# Estimates from a network trained on simulations for known or invented materials (not first-principles results)

Calculations on TaOBrCl2 in C2/m with ML-r2SCAN meta-GGA yield a hole density of states mass of 7 m_e.
With ML-r2SCAN meta-GGA, we obtain for EuGaN₂ in #15 a hole density of states mass of 3.6 m_e.
Calculations on La₂PdS₅ in #7 with ML-r2SCAN+rVV10 yield a hole density of states mass of 1.9 m_e.
With ML-r2SCAN+rVV10, we obtain for Na₂PbBr₄ in #65 a hole density of states mass of 3.1 m_e.
With ML-r2SCAN+rVV10, we obtain for Si₃P₄ in #215 a hole density of states mass of 2.3 m_e.
Calculations on RbKPtP2 in Cmcm with ML-r2SCAN+rVV10 yield a hole density of states mass of 1.4 m_e.
With ML-r2SCAN meta-GGA, we obtain for LaC6N9 in Cmcm a hole density of states mass of 10 m_e.
Calculations on C₁₈H₁₄N₂O₄Se in #2 with ML-r2SCAN+rVV10 yield a hole density of states mass of 8 m_e.
With ML-r2SCAN+rVV10, we obtain for CeP₂O₆I₂ in #164 a hole density of states mass of 3.5 m_e.
With ML-r2SCAN+U+rVV10, we obtain for TlBiCoCl₆ in #149 a hole density of states mass of 1.9 m_e.
Calculations on Ho₃RuO₇ in #20 with ML-r2SCAN meta-GGA yield a hole density of states mass of 5 m_e.
With ML-r2SCAN meta-GGA, we obtain for B2O3 in R-3 a hole density of states mass of 11 m_e.
Calculations on Ca₃AcCNCl₂ in #62 with ML-r2SCAN meta-GGA yield a hole density of states mass of 6 m_e.
With ML-r2SCAN+rVV10, we obtain for KNaLiGaCl3F3 in I-42d a hole density of states mass of 10 m_e.
With ML-r2SCAN meta-GGA, we obtain for yttrium polyphosphate in #11 a hole density of states mass of 9 m_e.
With ML-r2SCAN+U, we obtain for CaCrCuSi2NiO10 in P21/m a hole density of states mass of 8 m_e.